Surrogate-model predictions

Ti5Al2C3(0001) covered by AlTi4N3(0001) by ML-r²SCAN+rVV10 -> interfacial work of separation 4.84 J m-2
Al(001) on Sc-terminated aluminium diboride-type ScB2(11−21) by ML-r²SCAN+rVV10 (remark: this method has passed no lab check, and failed one on pairs that react) -> interfacial work of separation 2.09 J m-2
Sr(001) on ZrO2(001) (baddeleyite type) by ML-r²SCAN+rVV10 (remark: this method failed a lab check: a work of adhesion's change between two substrates) -> interfacial work of separation 1.35 J m-2
Nb3S4(10-10) covered by bcc W(110) by ML-r²SCAN+rVV10 -> interfacial work of separation 2.37 J m-2
PtGe(001) covered by LuMg(100) by ML-r²SCAN+rVV10 -> interfacial work of separation 3.45 J m-2
Pm-3m LuPd(110) on I4/mcm V5Si3(101) by ML-r²SCAN+rVV10 -> interfacial work of separation 3.3 J m-2
HfSe3(001) covered by CuScS2(11-20) by ML-r²SCAN+rVV10 -> interfacial work of separation 0.35 J m-2
P6/mmm AlB2(10-12) on P4/mmm BaNb4O6(001) by ML-r²SCAN+rVV10 -> interfacial work of separation 1.95 J m-2
Mg2Si(110) covered by Ta3B2(110) by ML-r²SCAN+rVV10 (remark: this method failed a lab check: work of separation) -> interfacial work of separation 3.08 J m-2
TbPO4(110) covered by Ta2Si(112) by ML-r²SCAN+rVV10 (remark: this method failed a lab check: work of separation) -> interfacial work of separation 1.63 J m-2
NaLuS2(0001) covered by hexagonal NbN(10-11) by ML-r²SCAN+rVV10 (remark: this method failed a lab check: work of separation) -> interfacial work of separation 0.76 J m-2
Zr5Si3(10-10) covered by SrRuO3(100) by ML-r²SCAN+rVV10 -> interfacial work of separation 3.98 J m-2
Bi2O2Se(103) covered by LaInO3(001) by ML-r²SCAN+rVV10 -> interfacial work of separation 1.11 J m-2
YH2(111) covered by NbP(101) by ML-r²SCAN+rVV10 -> interfacial work of separation 2.57 J m-2
Li(110) covered by AlB2-type YSi2(11-20) by ML-r²SCAN+rVV10 -> interfacial work of separation 1.51 J m-2
I4/mcm W2B(001) on P4/mbm V3B2(201) by ML-r²SCAN+rVV10 -> interfacial work of separation 6.08 J m-2
Nb2O5(100) covered by LaPt2(111) by ML-r²SCAN+rVV10 (remark: this method failed a lab check: work of separation) -> interfacial work of separation 2.09 J m-2
P6/mmm YCu5(11-21) on I4/mmm Mn2Au(001) by ML-r²SCAN+rVV10 -> interfacial work of separation 2.66 J m-2
F-43m TiPtGe(110) on I-42d CdGeAs2(101) by ML-r²SCAN+rVV10 -> interfacial work of separation 1.77 J m-2
Ag2F(01-11) covered by WB(001) by ML-r²SCAN+rVV10 -> interfacial work of separation 2.22 J m-2
Re(0001) covered by YRh2(100) by ML-r²SCAN+rVV10 -> interfacial work of separation 3.89 J m-2
TiAlN2(001) [rock salt (100)] covered by BaNb4O6(001) by ML-r²SCAN+rVV10 -> interfacial work of separation 3.04 J m-2
ThP(100) covered by V3B4(112) by ML-r²SCAN+rVV10 -> interfacial work of separation 2.24 J m-2
TiW(110) [bcc (110)] covered by TiH2(112) by ML-r²SCAN+rVV10 -> interfacial work of separation 3.09 J m-2